# A fitted model's guesses for known or invented materials (not simulated directly)

When the (001) face of tetragonal Cu2TaHf2 (space group P4/mbm, no. 127) is calculated with ML-r²SCAN, the vacuum work function is 3.92 eV.